crystal & symmetry & functional & basal-plane hole effective mass [m0] \\
\hline
KCoO$_2$ (potassium cobalt oxide) & P$\bar{3}$m1 & ML-DFT-r2SCAN & 5.0 \\
NaGaSe2 & I-4m2 & ML-r²SCAN+rVV10 & 0.85 \\